Values estimated by a neural network for materials that may not exist (not simulated directly):

With ML-HSE06, we obtain for nitrogen-site selenium in CaMg₃SiN₄ (I4₁/a, No. 88) (remark: further charges may be stable) a (0/1+) thermodynamic transition level above the valence band edge of 3.55 eV.

Calculations on an interstitial barium atom in diiridium trisulfide (Pbcn, No. 60) with ML-HSE06 (remark: further charges may be stable) yield a (0/1+) thermodynamic transition level above the valence band edge of 1.57 eV.

Calculations on oxygen-site chlorine in ordoñezite (zinc antimonate) with ML-r2SCAN with HSE06 band edges (remark: further charges may be stable) yield a (0/1+) thermodynamic transition level above the valence band edge of 2.75 eV.

With ML-r2SCAN with HSE06 band edges, we obtain for oxygen-site tin in Al₇RhW₁₂O₄₈ (P1, No. 1) (remark: further charges may be stable) a (0/1+) thermodynamic transition level above the valence band edge of 2.22 eV.

With ML-HSE06, we obtain for a sulfur interstitial in Sr₂SnS₄ (I4/mmm, No. 139) (remark: further charges may be stable) a (0/1+) thermodynamic transition level above the valence band edge of 0.62 eV.

With ML-r2SCAN+rVV10 with HSE06 band edges, we obtain for nitrogen on the oxygen site in Mg(NH₃)CO₃ (Pna2₁, No. 33) (remark: further charges may be stable) a (0/1+) thermodynamic transition level above the valence band edge of 0.27 eV.

Calculations on hafnium-site niobium in hafnium tungstate (P2₁3, No. 198) with ML-r2SCAN with HSE06 band edges (remark: further charges may be stable) yield a (0/1+) thermodynamic transition level above the valence band edge of 3.71 eV.

With ML-r2SCAN with HSE06 band edges, we obtain for lead-site lanthanum in PZT 75/25 (P1, No. 1) (remark: further charges may be stable) a (0/1+) thermodynamic transition level above the valence band edge of 3.26 eV.

With ML-HSE06, we obtain for a tin monovacancy in cadmium tin diarsenide (I-42d, No. 122) (remark: further charges may be stable) a (0/1+) thermodynamic transition level above the valence band edge of 0.18 eV.

With ML-HSE06, we obtain for Tm on Mg's site in MgGa2SiAs4 (I-42m) (remark: further charges may be stable; 4f levels left out) a (0/1+) thermodynamic transition level above the valence band edge of 1.57 eV.

Calculations on interstitial O in CdTeO3 (P21/c) with ML-HSE06 (remark: further charges may be stable) yield a (0/1+) thermodynamic transition level above the valence band edge of 0.92 eV.

With ML-HSE06, we obtain for F on O's site in K3NbO4 (I-43m) (remark: further charges may be stable) a (0/1+) thermodynamic transition level above the valence band edge of 4.31 eV.

Calculations on neodymium-site zirconium in KNdPdO₃ (C2/m, No. 12) with ML-r2SCAN with HSE06 band edges (remark: further charges may be stable; 4f levels left out) yield a (0/1+) thermodynamic transition level above the valence band edge of 1.94 eV.

Calculations on selenium-site bromine in diyttrium triselenide (Fddd, No. 70) with ML-r2SCAN+rVV10 with HSE06 band edges (remark: further charges may be stable) yield a (0/1+) thermodynamic transition level above the valence band edge of 2.01 eV.

Calculations on an oxygen monovacancy in C₄H₁₂O₁₄P₂Zn (P-1, No. 2) with ML-HSE06 (remark: further charges may be stable) yield a (0/1+) thermodynamic transition level above the valence band edge of 1.96 eV.

With ML-r2SCAN+rVV10 with HSE06 band edges, we obtain for a carbon interstitial in C₄H₈N₂O₄ (Pbca, No. 61) (remark: further charges may be stable) a (0/1+) thermodynamic transition level above the valence band edge of 2.48 eV.

Calculations on indium-site germanium in indium tellurate (P321, No. 150) with ML-DD-RSH-CAM (remark: further charges may be stable) yield a (0/1+) thermodynamic transition level above the valence band edge of 4.38 eV.

Calculations on Si on Al's site in Ga2AlSb3 (I-4m2) with ML-r2SCAN+rVV10 with HSE06 band edges (remark: further charges may be stable) yield a (0/1+) thermodynamic transition level above the valence band edge of 1.14 eV.

Calculations on gallium-site chromium in gallium(III) phosphate (P3₁21, No. 152) with ML-r2SCAN with HSE06 band edges (remark: further charges may be stable) yield a (0/1+) thermodynamic transition level above the valence band edge of 2.94 eV.

With ML-r2SCAN+rVV10 with HSE06 band edges, we obtain for Sn on In's site in InSb (P63mc) (remark: further charges may be stable) a (0/1+) thermodynamic transition level above the valence band edge of 0.36 eV.

With ML-DD-RSH-CAM, we obtain for scandium on the strontium site in Sr₃Sc₂O₆ (I4/mmm, No. 139) (remark: further charges may be stable) a (0/1+) thermodynamic transition level above the valence band edge of 4.76 eV.

Calculations on oxygen-site selenium in orthorhombic bismuth metasilicate (Cmc2₁, No. 36) with ML-HSE06 (remark: further charges may be stable) yield a (0/1+) thermodynamic transition level above the valence band edge of 1.20 eV.

With ML-r2SCAN with HSE06 band edges, we obtain for oxygen-site chlorine in silver orthomolybdate (P-1, No. 2) (remark: further charges may be stable) a (0/1+) thermodynamic transition level above the valence band edge of 1.82 eV.

Calculations on magnesium-site aluminum in MgGa₂SiN₄ (I-42m, No. 121) with ML-HSE06 (remark: further charges may be stable) yield a (0/1+) thermodynamic transition level above the valence band edge of 4.18 eV.